Machine-learning estimates for real and hypothetical materials (not simulated directly)

ML-r2SCAN+rVV10 run on amorphous Si27N38C19H16 at 2.798 g/cm³ (remark: a learned potential made the glass) finished: Young modulus = 237 GPa
ML-HSE06 run on Cs₁₄KTh₁₄AsS₃₇ [P31m, trigonal] finished: estimated VBM–CBM gap = 2.97 eV
ML-r2SCAN run on Hf₃Rh₂OsAl₃ [P6̄2m, hexagonal] finished: ħω_p = 3.42 eV
ML-r2SCAN+rVV10 run on single-layer InSe/Rh(100) interface finished: Wad (unrelaxed) = 1.89 J/m^2
ML-r2SCAN+rVV10 run on NaCaLaCl₆ (0001) [P3̄1c, trigonal] finished: specific surface energy = 0.17 J/m^2
ML-r2SCAN with HSE06 band edges run on barium nickelate [P6₃/mmc, hexagonal], Cl_O (remark: further charges may be stable) finished: (+/0) donor level above the valence band = 2.00 eV
ML-r2SCAN+rVV10 run on Cu(001)/Ti-terminated Ti₅Si₃(0001) (remark: this method failed a lab check) finished: work of separation W_sep = 3.28 J/m^2
ML-r2SCAN run on Sr6MgZn3P8 [C2/m] (remark: without LO-TO splitting) finished: highest Γ-point phonon frequency = 424 1/cm